ML-DFT-r2SCAN gives the DyScRhAg (110) surface (F-43m, cubic) an energy of fluorine adsorption with the regularized-restored SCAN (r²SCAN) functional of -2.7 eV.
ML-DFT-r2SCAN gives the TeIn (0001) surface (P6/mmm, hexagonal) an energy of hydrogen adsorption with the regularized-restored SCAN (r²SCAN) functional of 1.3 eV.
ML-RPBE predicts that the Ra5Sc6O14 (110) surface (Cmc2_1, orthorhombic) has a RPBE adsorption energy of H of 0.4 eV.
an ML model of the study of adsorption in HSE06+D4 (starting from r2SCAN's structures) gives the HfMoP4 (111) surface (Cm, monoclinic) an OH adsorption energy (HSE06+D4) of -1.1 eV.
ML-RPBE gives the Sr5In2Ge (112) surface (I4/mcm, tetragonal) a RPBE adsorption energy of C of 2.9 eV.
ML-BEEF-vdW, on RPBE's structures predicts that the Co (111) surface (Fm-3m, cubic) has a ΔE_ads of H* (DFT, BEEF-vdW) of -0.4 eV.
an ML model of the study of adsorption in HSE06 (starting from r2SCAN's structures) gives the (10-11) surface of Fe12As5 (R32) a hybrid-DFT (HSE06) adsorption energy for *H of -0.7 eV.
an ML model of the study of adsorption in HSE06+D4 (starting from r2SCAN's structures) gives the RbPaOBr4 (20-1) surface (C2/m, monoclinic) a hydrogen adsorption energy E_ads at the HSE06-D4 level of 0.7 eV.
an ML model of the study of adsorption in HSE06 (starting from r2SCAN+rVV10's structures) predicts that the AgSn2 (116) surface (I4_1/amd, tetragonal) has a hybrid-DFT (HSE06) adsorption energy for *S of -0.2 eV.
ML-DFT-r2SCAN gives the Sc4NiIn3 (112) surface (P4/mmm, tetragonal) a r²SCAN adsorption energy of OH of -2.5 eV.
ML-RPBE predicts that the (010) surface of Ba2V2O7 (P-1) has an E_ads of OH (RPBE) of 1.9 eV.
ML-DFT-r2SCAN gives the Li4Cu3O6 (10-1) surface (Cm, monoclinic) an energy of nitrogen adsorption with the regularized-restored SCAN (r²SCAN) functional of 2.1 eV.
ML-DFT-r2SCAN predicts that the Hf3Zr3Os4Hg3 (0001) surface (R3m, rhombohedral) has a r²SCAN adsorption energy of H2O of -0.4 eV.
ML-RPBE gives the (110) surface of LaCoSi3 (F-43m) a RPBE adsorption energy of H of -0.4 eV.
an ML model of the study of adsorption in HSE06+D4 (starting from r2SCAN's structures) gives the A15 Ta3Sn (110) surface a NH3 adsorption energy (HSE06+D4) of -1.5 eV.
ML-RPBE gives the Hf6Cd4Tl2As3 (0001) surface (P3m1, trigonal) a RPBE adsorption energy of O of 0.8 eV.
ML-RPBE gives the Na3GeTe3 (010) surface (C2/c, monoclinic) a RPBE adsorption energy of S of 0.3 eV.
ML-RPBE gives the Y4InSnC2 (11-21) surface (P-6m2, hexagonal) a RPBE adsorption energy of N of -1.2 eV.
ML-RPBE gives the In2AsN (301) surface (I4/mcm, tetragonal) a RPBE adsorption energy of H of -0.5 eV.
an ML model of the study of adsorption in HSE06 (starting from r2SCAN+rVV10's structures) gives the (10-12) surface of Ti3Co2Ni (P-3m1) a ΔE_ads(CO) at the HSE06 level of -2.5 eV.
an ML model of the study of adsorption in HSE06 (starting from r2SCAN's structures) gives the CrAu2 (010) surface (Cmmm, orthorhombic) a ΔE_ads(OH) at the HSE06 level of 0.5 eV.
ML-RPBE gives the Al5Ga3 (010) surface (Cmmm, orthorhombic) a RPBE adsorption energy of H of 0.2 eV.
an ML model of the study of adsorption in HSE06 (starting from r2SCAN's structures) gives the ZrRu (310) surface (Pm-3m, cubic) a ΔE_ads(OH) at the HSE06 level of -2.0 eV.
an ML model of the study of adsorption in HSE06+D4 (starting from r2SCAN's structures) gives the (01-12) surface of Ti3MoNi2 (P-3m1) an oxygen adsorption energy E_ads at the HSE06-D4 level of -3.1 eV.